Surrogate-model predictions

We ran ML-HSE06 on an In-on-Ga substitution next to a N vacancy in gallium mononitride and found that its binding energy (positive if they attract) (In_Ga(0) + v_N(0) → In_Ga–v_N(0)) is 0.75 eV.

We ran estimated HSE06 on a vacancy of O next to interstitial Cu in monoclinic HfO2 in P21/c and found that its binding energy (positive if they attract) (v_O(-1) + Cu_i(-1) → v_O–Cu_i(-2)) is 1.42 eV.

When an O-on-C substitution next to Mn in an interstitial position in 3C-carborundum in F-43m, #216 is calculated with ML-HSE06, the binding energy (positive if they attract) (O_C(+1) + Mn_i(0) → O_C–Mn_i(+1)) is 1.46 eV.

When a substitutional P dopant next to a substitutional Re dopant in carbon in Fd-3m, #227 is calculated with ML-estimated HSE06, the binding energy (positive if they attract) (P_C(0) + Re_C(0) → P_C–Re_C(0)) is 2.05 eV.

When a Sc-on-Si substitution next to F in an interstitial position in low quartz (silicon(IV) oxide) is calculated with estimated HSE06, the binding energy (positive if they attract) (Sc_Si(0) + F_i(+1) → Sc_Si–F_i(+1)) is 1.17 eV.

We ran estimated HSE06 on H in an interstitial position next to vanadium in an interstitial position in elemental silicon and found that its binding energy (positive if they attract) (H_i(-1) + vanadium_i(+1) → H_i–vanadium_i(0)) is 1.86 eV.

We ran ML-predicted HSE06 on a Cu-on-B substitution next to a S-on-N substitution in c-boron nitride and found that its binding energy (positive if they attract) (Fermi level at the valence band's top) is 0.5 eV.